Estimated by a model fitted to DFT

Q: What does ML-r2SCAN+rVV10 give for cubic Rb2S (110)/β-YSF (10-10)?
A: The interface separation energy is 0.7 J m⁻².

Task: estimate the ML-r2SCAN+rVV10 result for cubic Ir (110)/orthorhombic Ir3Si4 (100).
Answer: interface separation energy 5.26 J m⁻²

Task: estimate the ML-r2SCAN+rVV10 result for cubic AcH2 (111)/cubic RbH (100) (remark: this method failed a lab check: work of separation).
Answer: interface separation energy 0.34 J m⁻²

Task: estimate the ML-r2SCAN+rVV10 result for Pm-3n V3Si(100) on I4/mmm OsAl2(001) (remark: this method failed a lab check: work of separation).
Answer: interface separation energy 3.87 J m⁻²